Surrogate-model predictions for materials that may not exist (not simulated directly)

amorphous Ta–Zr–Nb–O (17 at.% Ta, 8.3 at.% Zr, 4.5 at.% Nb and 70.2 at.% O) | ML-r2SCAN with HSE06's shift (remark: a learned potential made the glass; this method failed a lab check) | predicted Tauc band gap: 4.5 eV